Learned estimates of DFT results for real and hypothetical materials (not calculations):

According to ML-r2SCAN, NaB₃O₅ (space group Pna2₁, No. 33) has a hole eff. mass of 10.1 m₀.

At the ML-r2SCAN level, Sr₂AlSi₂O₆N (space group P4̄2₁m, No. 113) shows a hole eff. mass of 4.8 m₀.

At the ML-r2SCAN+U level, FrMnF₃ (space group R3̄m, No. 166) shows a hole eff. mass of 28.8 m₀.

According to ML-r2SCAN, Sr₂Pd₃O₈ (space group C2/m, No. 12) has a hole eff. mass of 3.8 m₀.

According to ML-r2SCAN, BaCo2Ti2O8 (space group P-1) has a hole eff. mass of 7.2 m₀.

According to ML-r2SCAN, CsK₃Cu₃Au₉Se₈ (space group P1̄, No. 2) has a hole eff. mass of 1.46 m₀.

At the ML-r2SCAN+rVV10 level, KAgGa₂Br₈ (space group R3̄, No. 148) shows a hole eff. mass of 5.4 m₀.

At the ML-r2SCAN level, Ba2CuAlF9 (space group P21) shows a hole eff. mass of 27.6 m₀.

According to ML-r2SCAN, Ag₃(PF₆)Br₂ (space group C2/m, No. 12) has a hole eff. mass of 1.22 m₀.

At the ML-r2SCAN+rVV10 level, AgTaWO₆ (space group R3, No. 146) shows a hole eff. mass of 2.99 m₀.

At the ML-r2SCAN level, SrHf(PO₄)₂ (space group Pnma, No. 62) shows a hole eff. mass of 5.6 m₀.

At the ML-r2SCAN+rVV10 level, BaErAgS₃ (space group C2/m, No. 12) shows a hole eff. mass of 0.68 m₀.

According to ML-r2SCAN+rVV10, Sr₃P₂ (space group Pnma, No. 62) has a hole eff. mass of 1.28 m₀.

According to ML-r2SCAN+rVV10, K2AgYBr6 (space group Fm-3m) has a hole eff. mass of 0.94 m₀.

According to ML-r2SCAN+U+rVV10, NaFr₂TiBr₆ (space group P1̄, No. 2) has a hole eff. mass of 8.8 m₀.

According to ML-r2SCAN, Rb2Zr(TaO4)2 (space group P-3) has a hole eff. mass of 10.6 m₀.